# Learned estimates of DFT results for possibly hypothetical materials (not first-principles results)

formula & method & remark & density [g/cm³] \\
\hline
iron-cobalt-boron-phosphorus metallic glass (85 at.% Fe, 6 at.% Co, 5 at.% B and 4 at.% P) & ML-r²SCAN & a learned potential made the glass & 7.52 \\
iron-indium-boron metallic glass (63 at.% Fe, 18 at.% In and 19 at.% B) & ML-r²SCAN & a learned potential made the glass & 7.47 \\
a-Ge-Hf-Pb-O (cation ratio Ge:Hf:Pb = 68:25:7) & ML-r²SCAN+rVV10 & a learned potential made the glass & 5.50 \\
a-Si-Pb-Te-La-O (cation ratio Si:Pb:Te:La = 34:31:19:16) & ML-r²SCAN+rVV10 & a learned potential made the glass & 5.66 \\
amorphous As28Se64Te8 & ML-r²SCAN+rVV10 & a learned potential made the glass & 4.52 \\
amorphous iron-silicon-phosphorus (49 at.% Fe, 33 at.% Si and 18 at.% P) & ML-r²SCAN & a learned potential made the glass & 5.90 \\
amorphous silicon-arsenic-tellurium-selenium (27 at.% Si, 11 at.% As, 35 at.% Te and 27 at.% Se) & ML-r²SCAN+rVV10 & a learned potential made the glass & 4.08 \\
amorphous Sn62Ga32Zn6 oxide & ML-r²SCAN+rVV10 & a learned potential made the glass & 6.23 \\
a-Mg-Hf-Ti-O (cation ratio Mg:Hf:Ti = 37:32:31) & ML-r²SCAN+rVV10 & a learned potential made the glass & 5.83 \\
a-ITZO (Zn:In:Sn = 76:17:7) & ML-r²SCAN+rVV10 & a learned potential made the glass & 5.98 \\
amorphous antimony-tellurium-sulfur (49 at.% Sb, 27 at.% Te and 24 at.% S) & ML-r²SCAN+rVV10 & a learned potential made the glass & 5.32 \\
amorphous hafnium-arsenic-antimony (19 at.% Hf, 21 at.% As and 60 at.% Sb) & ML-r²SCAN+rVV10 & a learned potential made the glass & 7.45 \\
a-Sr-Bi-O (cation ratio Sr:Bi = 74:26) & ML-r²SCAN+rVV10 & a learned potential made the glass & 5.61 \\
amorphous Si62Y25B13 oxynitride with 59% N & ML-r²SCAN+rVV10 & a learned potential made the glass & 3.47 \\
amorphous Mo57Ga43 oxide & ML-r²SCAN+rVV10 & a learned potential made the glass & 4.68 \\
a-Si-Al-Zr-Hf-O (cation ratio Si:Al:Zr:Hf = 39:25:22:14) & ML-r²SCAN+rVV10 & a learned potential made the glass & 4.18 \\
a-Al-Y-Si-O (cation ratio Al:Y:Si = 56:30:14) & ML-r²SCAN+rVV10 & a learned potential made the glass & 3.72 \\
amorphous Fe58Hf29Ta13 oxide & ML-r²SCAN+rVV10 & a learned potential made the glass & 7.19 \\
a-Al-Si-Ta-O (cation ratio Al:Si:Ta = 55:28:17) & ML-r²SCAN+rVV10 & a learned potential made the glass & 3.89 \\
amorphous Sb23Si11Te23Se43 & ML-r²SCAN+rVV10 & a learned potential made the glass & 4.80 \\
amorphous Fe57Nb24Ge19 & ML-r²SCAN & a learned potential made the glass & 7.99 \\
amorphous Zr59Si34Hf7 oxide & ML-r²SCAN+rVV10 & a learned potential made the glass & 4.65 \\
amorphous tungsten-aluminum-silver-sulfur (26 at.% W, 14 at.% Al, 8 at.% Ag and 52 at.% S) & ML-r²SCAN+rVV10 & a learned potential made the glass & 6.76 \\
amorphous Bi40Ge33Te27 & ML-r²SCAN+rVV10 & a learned potential made the glass & 6.56 \\
amorphous germanium-antimony-tellurium (23 at.% Ge, 8 at.% Sb and 69 at.% Te) & ML-r²SCAN+rVV10 & a learned potential made the glass & 5.53 \\
amorphous antimony-phosphorus-selenium (5 at.% Sb, 11 at.% P and 84 at.% Se) & ML-r²SCAN+rVV10 & a learned potential made the glass & 4.17 \\
a-Si-B-Al-O (cation ratio Si:B:Al = 57:29:14) & ML-r²SCAN+rVV10 & a learned potential made the glass & 2.15 \\
amorphous W/Ge-doped Bi$_{2}$O$_{3}$ (16 cation % W and 8 cation % Ge) & ML-r²SCAN+rVV10 & a learned potential made the glass & 7.90 \\
amorphous Ga29Te63S8 & ML-r²SCAN+rVV10 & a learned potential made the glass & 5.24 \\
amorphous Sb28S41Te31 & ML-r²SCAN+rVV10 & a learned potential made the glass & 4.74 \\
amorphous Ta83Fe17 oxide & ML-r²SCAN+rVV10 & a learned potential made the glass & 7.33 \\
molybdenum-zirconium-silicon metallic glass (56 at.% Mo, 19 at.% Zr and 25 at.% Si) & ML-r²SCAN & a learned potential made the glass & 7.81 \\